Rough figures, taken from calculations and perturbed at random

baddeleyite-type HfO2, substitutional Ca on the Hf site adjacent to an empty O lattice site by approximate HSE06 -> equilibrium binding energy at mid-gap 1.53 eV
Al2O3, diffusing Cu interstitials in charge state +1, corundum by approximate HSE06 -> rate-limiting migration barrier (within the (0 0 1) plane) 2.28 eV
4H-silicon carbide, As replacing Si paired with vanadium replacing Si by approximate HSE06 -> (+/0) level relative to the valence band maximum 1.57 eV
β-Ga2O3, Al_Ga-Ga_i pair by approximate HSE06 -> binding energy at E_F = mid-gap -0.05 eV
monoclinic ZrO2, Ti_Zr-Y_Zr complex by approximate HSE06 -> transition level for 0/-1 relative to the VBM 0.74 eV
wurtzite AlN (P63mc), Ge on Al's site next to O on N's site by approximate HSE06 -> stabilization energy of the pair in Ge_Al(+1) + O_N(+1) → Ge_Al–O_N(+2) -1.03 eV
zinc-blende GaAs, substitutional As on the Ga sublattice next to substitutional As on the Ga sublattice by approximate HSE06 (remark: the host may rearrange around As_Ga–As_Ga(0)) -> binding energy of the complex formed via As_Ga(0) + As_Ga(0) → As_Ga–As_Ga(0) 0.14 eV